ML estimates.

| crystal | symmetry | system | theory | remark | result |
|---|---|---|---|---|---|
| Cr | Im-3m | dilute Y solute | ML-r2SCAN | - | enthalpy of dissolution of the solute from its elemental form 3.23 eV |
| c-BN(110) contacted by Ta | - | - | ML-r²SCAN with HSE06 band edges | this method failed a lab check | Schottky barrier to the conduction band 3.14 eV |